Estimated by a model fitted to DFT

With ML-predicted HSE06, we obtain for boron on the zinc site next to a F_Te substitution in zinc-blende ZnTe a neutral-state association energy of 1.71 eV.
With estimated HSE06, we obtain for yttrium replacing an aluminum atom paired with zirconium at an aluminum site in θ-Al2O3 a binding energy with pair and constituents neutral of 0.26 eV.
With estimated HSE06, we obtain for a Si_N substitution beside a Ca_Si substitution in beta-Si3N4 a neutral complex dissociation energy of 5.31 eV.
Calculations on one Ba atom in place of a host Hf atom directly beside the C_i defect in m-HfO2 with ML-estimated HSE06 yield a neutral-state association energy of 4.68 eV.